Please note that all values here are machine-learned estimates of the indicated method's results, not actual calculations or measurements. Some random noise has been added.

For TaN(10-10) (tungsten carbide type) covered first with N impurities at 1.1e15 cm⁻² and then with W(110) (remark: not checked against measurements), the relaxed adhesion energy (work per area to split the interface, minimized over which surface keeps the impurity) expected from ML-estimated r2SCAN is 0.3 J/m^2.
The ML-estimated r2SCAN result for the impurity-modified work of separation of Nb(110) on YB-terminated aluminium diboride-type YB2(11-21) with 1.1e15 atoms/cm² of Ti where the two meet (remark: not checked against measurements) is 3.57 J/m^2.
In this work, the minimum segregation energy (interface minus semiconductor interior, at the most favourable site) for a single Ge atom replacing Si at the interface between a-Zr0.6Tm0.4O1.54N0.17 and Si(100) (remark: an idealized interface; a learned potential made the glass) at the ML-estimated r2SCAN level is -0.3 eV.
The Eb for neutral pair from neutral constituents (positive if bound) that ML-estimated HSE06 assigns to an interstitial Cu atom paired with an interstitial Ta atom in ordered Hf0.5Zr0.5O2 (Pc, modeled as an ordered alloy) is 0.21 eV.
